According to ML-r²SCAN, silicon (110) covered by tin triphosphide, with segregated Sc has an interfacial energy γ of 0.00 J/m².